Estimated by a model fitted to DFT

{"formula": "YB4 (001) [P4/mbm]/Co2Si (100) [Pnma] interface", "xc": "ML-r2SCAN+rVV10", "work of separation [J/m²]": 4.62}
{"formula": "ZrSi (010) [Cmcm]/Y4C5 (010) [Pbam] interface", "xc": "ML-r2SCAN+rVV10", "work of separation [J/m²]": 2.35}
{"formula": "Y5Ge3 (10-10) [P63/mcm]/SnSe (010) [Cmcm] interface", "xc": "ML-r2SCAN+rVV10", "remark": "this method failed a lab check: work of separation", "work of separation [J/m²]": 1.76}
{"formula": "TiAl3 (101) [I4/mmm]/TbMg (100) [Pm-3m] interface", "xc": "ML-r2SCAN+rVV10", "work of separation [J/m²]": 2.71}
{"formula": "Os (0001)/Al-terminated Nb2AlC (0001) (211 MAX structure) interface", "xc": "ML-r2SCAN+rVV10", "remark": "this method has passed no lab check, and failed one on pairs that react", "work of separation [J/m²]": 4.75}
{"formula": "P63/mmc Os(0001) on P-3m1 SnS2(0001)", "xc": "ML-r2SCAN+rVV10", "remark": "this method failed a lab check: work of separation", "work of separation [J/m²]": 2.29}
{"formula": "BiGaO3 (001) [Pcca]/SiO2 (101) [P41212] interface", "xc": "ML-r2SCAN+rVV10", "work of separation [J/m²]": 2.6}
{"formula": "PtCoO2 (0001) [R-3m]/Nb3Ge (111) [Pm-3n] interface", "xc": "ML-r2SCAN+rVV10", "work of separation [J/m²]": 6}
{"formula": "P6322 Ni3N(0001) on F-43m ZnSe(111)A", "xc": "ML-r2SCAN+rVV10", "remark": "this method failed a lab check: work of separation", "work of separation [J/m²]": 1.64}
{"formula": "TiAl (001) [P4/mmm]/AuSn4 (010) [Ccce] interface", "xc": "ML-r2SCAN+rVV10", "work of separation [J/m²]": 3.52}
{"formula": "Na (100) [Im-3m]/TiO (201) [C2/m] interface", "xc": "ML-r2SCAN+rVV10", "work of separation [J/m²]": 1.03}
{"formula": "Cmcm TaB(001) on I4/m Ta4N5(100)", "xc": "ML-r2SCAN+rVV10", "work of separation [J/m²]": 3.74}
{"formula": "NbAu2 (11-20) [P6/mmm]/PaIr3 (100) [Pm-3m] interface", "xc": "ML-r2SCAN+rVV10", "work of separation [J/m²]": 4.26}
{"formula": "Fm-3m NaI(100) on Pnnm CaCl2(100)", "xc": "ML-r2SCAN+rVV10", "work of separation [J/m²]": 0.17}
{"formula": "P42/nmc Nb4O5(100) on Fddd Ag2SeO4(011)", "xc": "ML-r2SCAN+rVV10", "remark": "this method failed a lab check: work of separation", "work of separation [J/m²]": 2.17}
{"formula": "W (111) [Pm-3n]/Nb4N5 (100) [I4/m] interface", "xc": "ML-r2SCAN+rVV10", "work of separation [J/m²]": 4.39}
{"formula": "FePt (001) [P4/mmm]/CuBSe2 (103) [I-42d] interface", "xc": "ML-r2SCAN+rVV10", "remark": "this method failed a lab check: work of separation", "work of separation [J/m²]": 2.93}
{"formula": "Ti2O3 (0001) [R-3c]/NdTe (100) [Fm-3m] interface", "xc": "ML-r2SCAN+rVV10", "work of separation [J/m²]": 1.58}
{"formula": "NbSe2 (0001) [P63/mmc]/Ti (0001) [P63/mmc] interface", "xc": "ML-r2SCAN+rVV10", "work of separation [J/m²]": 3.08}
{"formula": "NiSb (10-11) [P63/mmc]/SrMg2As2 (0001) [P-3m1] interface", "xc": "ML-r2SCAN+rVV10", "remark": "this method failed a lab check: work of separation", "work of separation [J/m²]": 1.37}
{"formula": "RuAl (110) [Pm-3m]/NiSi2 (111) [Fm-3m] interface", "xc": "ML-r2SCAN+rVV10", "work of separation [J/m²]": 3.52}
{"formula": "CuAu (101)/MgO (110) (rock salt structure) interface", "xc": "ML-r2SCAN+rVV10", "remark": "this method failed a lab check: a work of adhesion's change between two substrates", "work of separation [J/m²]": 1.54}
{"formula": "Nd2O2Se (0001) [P-3m1]/PbTe (111) [Fm-3m] interface", "xc": "ML-r2SCAN+rVV10", "work of separation [J/m²]": 0.34}
{"formula": "YZn (110) [Pm-3m]/Ru2Si (010) [Pnma] interface", "xc": "ML-r2SCAN+rVV10", "work of separation [J/m²]": 3.53}
{"formula": "Ba3SnO (100) [Pm-3m]/MnPt (001) [P4/mmm] interface", "xc": "ML-r2SCAN+rVV10", "work of separation [J/m²]": 1.92}
{"formula": "BaMg2Bi2 (0001) [P-3m1]/Rb2P3 (111) [Fmmm] interface", "xc": "ML-r2SCAN+rVV10", "work of separation [J/m²]": 0.49}
{"formula": "Nb2Se3 (10-1) [P21/m]/LaH2 (111) [Fm-3m] interface", "xc": "ML-r2SCAN+rVV10", "work of separation [J/m²]": 1.48}
{"formula": "VTc (110) [Pm-3m]/SiO2 (10-11) [P3221] interface", "xc": "ML-r2SCAN+rVV10", "remark": "this method failed a lab check: work of separation", "work of separation [J/m²]": 2.56}
{"formula": "La (001)/TaN-terminated Ta2N (−12−11) (ε-Fe2N structure) interface", "xc": "ML-r2SCAN+rVV10", "remark": "this method has passed no lab check, and failed one on pairs that react", "work of separation [J/m²]": 2.59}
{"formula": "Zr(0001) on YF3(001) (β-YF3 structure)", "xc": "ML-r2SCAN+rVV10", "remark": "this method failed a lab check: a work of adhesion's change between two substrates", "work of separation [J/m²]": 1.37}
{"formula": "P63/mmc Zr(10-11) on I4/mmm Pt2Si(100)", "xc": "ML-r2SCAN+rVV10", "work of separation [J/m²]": 4.35}
{"formula": "Hf2Si (211) [I4/mcm]/WN (10-10) [P-6m2] interface", "xc": "ML-r2SCAN+rVV10", "work of separation [J/m²]": 3.19}